{"compound": "P-3m1 Ag2F(01-11) on Fd-3m MgAl2O4(110)", "method": "ML-r2SCAN+rVV10 with HSE06 band edges", "remark": "this method failed a lab check", "n-type Schottky barrier height [eV]": 4.26}
{"compound": "Pnma PtSi(011)/P-3m1 MgBr2(0001) interface", "method": "ML-r2SCAN+rVV10 with HSE06 band edges", "remark": "this method failed a lab check", "n-type Schottky barrier height [eV]": 2.05}
{"compound": "Pnma IrGe(001)/Pna2_1 CdP2(100) interface", "method": "ML-r2SCAN+rVV10 with HSE06 band edges", "remark": "this method failed a lab check", "n-type Schottky barrier height [eV]": 1.12}
{"compound": "P63/mmc Ti3Al(10-10) on P-3m1 SrMg2As2(10-11)", "method": "ML-r2SCAN+rVV10 with HSE06 band edges", "remark": "this method failed a lab check", "n-type Schottky barrier height [eV]": 0.39}
{"compound": "P6_3/mmc La(0001)/Ia-3d Y3Al5O12(100) interface, lattice match 3", "method": "ML-r2SCAN+rVV10 with HSE06 band edges", "remark": "this method failed a lab check", "n-type Schottky barrier height [eV]": 1.14}
{"compound": "Pm-3m YPt3(110)/R-3m AgInO2(01-12) interface", "method": "ML-r2SCAN+rVV10 with HSE06 band edges", "remark": "this method failed a lab check", "n-type Schottky barrier height [eV]": -0.05}
{"compound": "P6_3/mmc Hf(0001)/F-43m ZnS(110) interface", "method": "ML-r2SCAN+rVV10 with HSE06 band edges", "remark": "this method failed a lab check", "n-type Schottky barrier height [eV]": 0.77}
{"compound": "Pm-3m RuAl(111) on R-3m Bi2Se3(0001)", "method": "ML-r2SCAN+rVV10 with HSE06 band edges", "remark": "this method failed a lab check", "n-type Schottky barrier height [eV]": -0.61}